Approximate values from a learned model for real and hypothetical materials (not simulated directly)

hexagonal Mg(0001)/cubic ScPtSb(110) interface by ML-r2SCAN+rVV10 -> interface dipole -0.2 eV
orthorhombic SrZnO2(001)/hexagonal InN(0001)A interface by ML-r2SCAN+rVV10 -> interface dipole -0.6 eV
P63/mmc Nb2GaC(0001) on Pmc21 AlGaN2(010) [wurtzite (10-10)], fit 4 by ML-r2SCAN+rVV10 -> interface dipole 0.6 eV
orthorhombic Fe3Al2Si4(010)/cubic ZnGa2O4(100) interface by ML-r2SCAN+rVV10 -> interface dipole -1.4 eV